amorphous Al₂O₃–TiO₂–SrO–HfO₂ (48.1 mol% Al₂O₃, 25.2 mol% TiO₂, 20.7 mol% SrO, 5.9 mol% HfO₂) by ML-r2SCAN with HSE06's shift (remark: a learned potential made the glass; this method failed a lab check) → estimated Tauc-plot optical bandgap 4.60 eV